Predictions of a model fitted to DFT for real and hypothetical materials.

Si$_{0.56}$Ta$_{0.29}$Al$_{0.15}$O$_{2.07}$ glass by an ML model of a learned potential → dens. 3.64 g cm⁻³